| formula | functional | remark | result |
|---|---|---|---|
| Al0.1875Ga0.8125As0.125Sb0.875/InAs on GaP(001) | ML-HSE06 + SOC | this method failed a lab check | E<sub>v</sub>(Al<sub>0.1875</sub>Ga<sub>0.8125</sub>As<sub>0.125</sub>Sb<sub>0.875</sub>) - E<sub>v</sub>(InAs) 0.65 eV |
| ZnO/In<sub>0.1875</sub>Al<sub>0.4375</sub>Ga<sub>0.375</sub>N, coherently strained to (0001)-oriented GaN | ML-HSE06 + SOC | this method failed a lab check | E<sub>v</sub>(ZnO) - E<sub>v</sub>(In<sub>0.1875</sub>Al<sub>0.4375</sub>Ga<sub>0.375</sub>N) 0.18 eV |